Crystal  Method  Remark  Electron barrier from KTa0.5Sb0.5O3 into KTaO3 [eV]
KTa0.5Sb0.5O3/KTaO3 interface grown on CaSnO3(001)  an ML model of a dielectric-dependent hybrid+SOC  this method failed a lab check  -1.04